Estimates, from a fitted model

Exercise 4. Use the fact that the ML-estimated E_g of Be0.24Zn0.76O is 4.10 eV.
Exercise 4. Use the fact that the ML-estimated E_g of Ba5Ti2Ga4O15 is 5.15 eV.
Exercise 4. Use the fact that the ML-estimated E_g of Ba2SmOsO6 is 0.89 eV.
Exercise 4. Use the fact that the ML-estimated E_g of GaSb0.04As0.96 is 1.05 eV.
Exercise 4. Use the fact that the ML-estimated E_g of Na2Ce1.85La0.15SnS6 (Cc, monoclinic) is 0.85 eV.
Exercise 4. Use the fact that the ML-estimated E_g of CdCu2Ge2Se6 is 1.41 eV.
Exercise 4. Use the fact that the ML-estimated E_g of K2CaCr2Co2O11 is 1.49 eV.
Exercise 4. Use the fact that the ML-estimated E_g of K0.65Er0.45I1.7Br0.3 is 0.90 eV.